Estimates, from a fitted model

Each compound, then its ML-estimated average atomic volume [Å^3]
Ba2ClCoGe2Si7 | 20.8
C4H6S2Ag2Cl6O7 (P-1, #2) | 15.61
CrPb | 20.8
lanthanum rhodium chloride (La3Rh4Cl) | 21.6
F4K8N2O12P4Zn3 | 15.07
Ba2Pr2Zr2Cu2O11 | 13.45
Cs2AgCoF6 | 17.28
intermetallic Tb3Tl | 28.3